{"compound": "Sr₅Co₆O₁₂", "space_group": "P2/c", "system": "(001) facet, from the bulk band edges", "method": "ML-r²SCAN", "ionisation energy [eV]": 4.1}
{"compound": "Rb3NaV2O7", "space_group": "C2/m", "method": "ML-PBE0", "ion-clamped dielectric constant": 2.6}
{"compound": "K3NaH2I2", "space_group": "Pa-3", "system": "(311) surface, from the bulk band edges", "method": "ML-HSE06", "ionisation energy [eV]": 5.2}
{"compound": "interface between Ni (111) and Si₂N₂O (010)", "method": "ML-r2SCAN+rVV10 with HSE06 band edges", "n-type SBH [eV]": 4.3}
{"compound": "In0.1875Al0.1875Ga0.625P/GaAs on GaAs(001)", "method": "ML-HSE06 with spin–orbit coupling", "remark": "this method failed a lab check", "band offset VBM(In₀.₁₈₇₅Al₀.₁₈₇₅Ga₀.₆₂₅P) − VBM(GaAs) [eV]": -0.5}
{"compound": "K₂AgOsCl₈", "space_group": "P-1", "method": "ML-HSE06", "predicted E_gap [eV]": 1.1}
{"compound": "Sr3SiN", "space_group": "Pm-3m", "method": "ML-r²SCAN", "αV/3 at room temperature [10⁻⁶/K]": 13}
{"compound": "Y₃Mg₃Ga₂Ir₁₅", "space_group": "Amm2", "method": "ML-r²SCAN", "K0 [GPa]": 210}
{"compound": "Nd₃Sc₉Ti₆Bi₂O₄", "space_group": "Immm", "method": "ML-r²SCAN", "modulus of rigidity (G) [GPa]": 55}
{"compound": "Fe (110)/1L-phosphorene contact", "method": "ML-r2SCAN+rVV10 with HSE06 band edges", "remark": "this method failed a lab check", "n-type SBH [eV]": 0.6}
{"compound": "Sc₄Mn₄Si₇", "space_group": "I4/mmm", "system": "(001) facet", "method": "ML-r²SCAN", "work function [eV]": 3.9}
{"compound": "AlSb/In₀.₂₅Al₀.₇₅As₀.₈₇₅P₀.₁₂₅ interface, pseudomorphic on In₀.₂₅Al₀.₇₅As(001)", "method": "ML-HSE06 with spin–orbit coupling", "remark": "this method failed a lab check", "band offset VBM(AlSb) − VBM(In₀.₂₅Al₀.₇₅As₀.₈₇₅P₀.₁₂₅) [eV]": 1.0}
{"compound": "I-42d SiO2(101) on P63/m Si3N4(10-10)", "method": "ML-r2SCAN+rVV10 with HSE06 band edges", "band offset VBM(SiO₂) − VBM(Si₃N₄) [eV]": -2.1}
{"compound": "In (101)/1L-MoSe₂ contact", "method": "ML-r2SCAN+rVV10 with HSE06 band edges", "remark": "this method failed a lab check", "n-type SBH [eV]": 0.4}
{"compound": "Mo(110) on ScPO4(100) (zircon structure)", "method": "ML-r2SCAN+rVV10 with HSE06 band edges", "n-type SBH [eV]": 2.0}
{"compound": "film of Zr₃Cu on a-ZrO₂, with 2 interfacial O atoms per nm²", "method": "ML-r²SCAN", "remark": "a learned potential made the glass; this method failed a lab check", "effective work function [eV]": 3.6}
{"compound": "Hf3ZrO8", "space_group": "R-3m", "system": "Zr vacancy, in the growth that favours it most", "method": "ML-r2SCAN+rVV10 with HSE06 band edges", "remark": "further charges may be stable", "formation energy with the Fermi level at midgap [eV]": 2.1}
{"compound": "rhombohedral DyOF", "system": "(0001) facet, from the bulk band edges", "method": "ML-r²SCAN", "remark": "4f levels left out", "ionisation energy [eV]": 6.8}
{"compound": "Ba₄Bi₂Se", "space_group": "I-42d", "system": "(100) facet", "method": "ML-r2SCAN+rVV10", "surface energy per unit area [J/m2]": 0.6}
{"compound": "low-temperature Mn₄Al₁₁", "method": "ML-r²SCAN", "ΔEf [eV/atom]": -0.2}
{"compound": "a-(ZrO₂)₀.₅₆₁(Ta₂O₅)₀.₁₉₄(Sc₂O₃)₀.₁₃₇(Al₂O₃)₀.₁₀₈", "method": "ML-r2SCAN+rVV10", "remark": "a learned potential made the glass", "formation energy [eV/atom]": -3.4}
{"compound": "Ca₂GeS₄", "space_group": "Ama2", "system": "point defect Ge(S)", "method": "ML-r2SCAN+rVV10 with HSE06 band edges", "remark": "further charges may be stable", "(0/-) CTL above the VBM [eV]": 2.4}
{"compound": "a-(Al₂O₃)₀.₅₅(Bi₂O₃)₀.₄₅", "method": "ML-r²SCAN", "remark": "a learned potential made the glass", "low-frequency dielectric constant": 16}
{"compound": "amorphous Si86N9O5 at 2.511 g/cm³", "method": "ML-r2SCAN+rVV10", "remark": "a learned potential made the glass", "E [GPa]": 128}
{"compound": "Au₂Ir₉Pt", "space_group": "P4/mmm", "method": "ML-r²SCAN", "ΔEf [eV/atom]": 0.2}
{"compound": "amorphous Ti0.7Zr0.3O2 on 4H-SiC", "method": "ML-r2SCAN with hybrid band edges", "remark": "a learned potential made the glass; this method failed a lab check", "conduction-edge offset (barrier for electrons) [eV]": -0.3}
{"compound": "hexagonal YInO₃ (10-10)/monoclinic ZrSe₃ (001) interface", "method": "ML-r2SCAN+rVV10 with HSE06 band edges", "band offset VBM(YInO₃) − VBM(ZrSe₃) [eV]": -0.5}
{"compound": "SrCaSiO₄", "space_group": "Ccce", "method": "ML-r2SCAN+rVV10", "ΔEf [eV/atom]": -3.3}
{"compound": "Mo (111)/1L-GeSe contact", "method": "ML-r2SCAN+rVV10", "unrelaxed work of adhesion [J/m2]": 4.5}
{"compound": "MnIn14W3O33", "space_group": "R-3", "method": "ML-r2SCAN+U", "predicted E_gap [eV]": 1.2}
{"compound": "Ti3Mn2CrSb2P", "space_group": "R-3m", "method": "ML-r²SCAN", "K0 [GPa]": 96}
{"compound": "hexagonal BN (0001) covered by hexagonal Re (10-10)", "method": "ML-r2SCAN+rVV10", "remark": "this method failed a lab check", "work of separation (WoS) [J/m2]": 0.7}